Values estimated by a neural network for materials that may not exist (not calculations).

| compound | symmetry | case | method | result |
|---|---|---|---|---|
| Ca2AuGeSi2 (111) surface | Fmmm | - | ML-r2SCAN | work function φ 3.63 eV |
| MgGeNP | I212121 | (102) surface | an ML model of the study of adsorption in HSE06 (starting from r²SCAN's structures) | DFT-HSE06 adsorption energy of atomic sulfur -0.90 eV |